- Sr3Pd3In8 (No. 71), (010)-oriented surface: ML-r²SCAN specific surface energy 0.78 J m-2
- Cr3SeBr7 (No. 156): ML-r2SCAN+U+rVV10 electron band mass 1.66 m0
- As10Te3 (R-3m): ML-HSE06 estimated band gap 0.00 eV
- C18H30Cl2O2P2PtS2 (P-1), O vacancy: ML-r2SCAN with HSE06 band edges (remark: further charges may be stable) transition level ε(+1/0) measured from the VBM 0.45 eV
- LiReO2F4 (No. 113): ML-r2SCAN+rVV10 hole effective mass mp* 25.1 m0
- Sc3Si5 on InGaAs2(001): ML-r²SCAN interface energy 0.16 J m-2
- Cu3SbS2 (No. 12): ML-r²SCAN shear modulus of elasticity 19.1 GPa
- amorphous Si0.7Sr0.3O1.7 on 4H-SiC: ML-r2SCAN with hybrid band edges (remark: a learned potential made the glass; this method failed a lab check) conduction band offset Ec(insulator) − Ec(semiconductor) 2.11 eV
- Rh3Si electrode on amorphous ZrO2: ML-r²SCAN (remark: a learned potential made the glass) unrelaxed work of separation 1.59 J m-2
- amorphous Y0.6Er0.4O1.5/Ga2AsP heterojunction: ML-r2SCAN with hybrid band edges (remark: a learned potential made the glass; this method failed a lab check; 4f levels left out) conduction band offset Ec(insulator) − Ec(semiconductor) 1.33 eV
- CaSn(InO3)2 (R-3): ML-r2SCAN+rVV10 formation energy -2.18 eV/atom
- Na2LaNbO5 (P4/nmm): ML-HSE06 estimated band gap 4.73 eV
- Cs2Li2Y3AsS8 (No. 166): ML-r²SCAN bulk elastic modulus 45.8 GPa
- GaAsSb (31.25% Sb)/Ge heterojunction on GaAs(110): ML-HSE06 + spin-orbit coupling (remark: this method failed a lab check) valence band offset Ev(first layer) − Ev(second layer) -0.12 eV
- β-Ga2O3/β-AlIn0.25Ga0.75O3 heterojunction on β-Al1.5In0.25Ga0.25O3(010): an ML model of a dielectric-dependent hybrid + spin-orbit coupling (remark: this method failed a lab check) valence band offset Ev(first layer) − Ev(second layer) 0.07 eV
- TiIrAuZn (No. 99): ML-r²SCAN plasma frequency ωp 4.41 eV